Surrogate-model predictions

Within ML-predicted r2SCAN+rVV10, Fm-3m HoAs(100) on Fm-3m CaS(100) (remark: this method failed a lab check: work of separation) is found to have a work per unit area to separate the interface into two free surfaces of 1.4 J m⁻².

rhombohedral TlBiTe$_2$ (0001) covered by cubic Fe (110) was studied in ML-predicted r2SCAN+rVV10 (remark: this method failed a lab check: work of separation), where its work per unit area to separate the interface into two free surfaces equals 0.7 J m⁻².

B$_{27}$-TiB (001) covered by orthorhombic CaAg (111) was studied in ML-predicted r2SCAN+rVV10, where its work per unit area to separate the interface into two free surfaces equals 2.2 J m⁻².

Within ML-predicted r2SCAN+rVV10, Pm-3m SrTiO3(110) on F-43m LiZnP(110) is found to have a work per unit area to separate the interface into two free surfaces of 1.3 J m⁻².

tetragonal InBi (001) covered by bcc Cr (111) was studied in ML-predicted r2SCAN+rVV10, where its work per unit area to separate the interface into two free surfaces equals 2.1 J m⁻².

Imm2 Cu2SnTe3(010) on C2/m Ga2O3(100) was studied in ML-predicted r2SCAN+rVV10 (remark: this method failed a lab check: work of separation), where its work per unit area to separate the interface into two free surfaces equals 0.3 J m⁻².

Within ML-predicted r2SCAN+rVV10, cubic RbAu (110) covered by rock-salt NiO (100) is found to have a work per unit area to separate the interface into two free surfaces of 0.6 J m⁻².

trigonal Nd$_2$O$_2$S (0001) covered by trigonal CaMg$_2$Bi$_2$ (0001) was studied in ML-predicted r2SCAN+rVV10, where its work per unit area to separate the interface into two free surfaces equals 0.9 J m⁻².

I4/m Ti4O5(101) on P6/mmm ThNi2(10-10) was studied in ML-predicted r2SCAN+rVV10, where its work per unit area to separate the interface into two free surfaces equals 3.9 J m⁻².

Within ML-predicted r2SCAN+rVV10, trigonal SiTe$_2$ (10$\bar{1}$0) covered by kagome CoSn (10$\bar{1}$0) is found to have a work per unit area to separate the interface into two free surfaces of 1.4 J m⁻².

Within ML-predicted r2SCAN+rVV10, tetragonal AgGaSe$_2$ (101) covered by hexagonal ScB$_2$ (11$\bar{2}$0) (remark: this method failed a lab check: work of separation) is found to have a work per unit area to separate the interface into two free surfaces of 1.5 J m⁻².

Within ML-predicted r2SCAN+rVV10, Pb(001) on OsO2(101) (rutile structure) (remark: this method has passed no lab check, and failed one on pairs that react) is found to have a reversible work per unit area to separate the interface into two free surfaces of 1.1 J m⁻².

cubic BaMoO$_3$ (111) covered by hexagonal YB$_2$ (10$\bar{1}$1) was studied in ML-predicted r2SCAN+rVV10, where its work per unit area to separate the interface into two free surfaces equals 3.2 J m⁻².

InSe (0001) (P$\bar{6}$m2) covered by trigonal Ni$_2$In$_3$ (01$\bar{1}$1) was studied in ML-predicted r2SCAN+rVV10 (remark: this method failed a lab check: work of separation), where its work per unit area to separate the interface into two free surfaces equals 0.5 J m⁻².

orthorhombic Hf$_3$AlN (001) covered by trigonal SiTe$_2$ (0001) was studied in ML-predicted r2SCAN+rVV10, where its work per unit area to separate the interface into two free surfaces equals 2.3 J m⁻².

Al (111) on corundum-type Ga$_2$O$_3$ (0001) was studied in ML-predicted r2SCAN+rVV10 (remark: this method failed a lab check: a work of adhesion's change between two substrates), where its reversible work per unit area to separate the interface into two free surfaces equals 1.7 J m⁻².